Formula & Symmetry & Theory & Predicted VBM–CBM gap [eV] \\
\hline
ordered CdTe$_{0.75}$S$_{0.25}$ & No. 7 & ML-G0W0 with spin-orbit coupling & 1.6 \\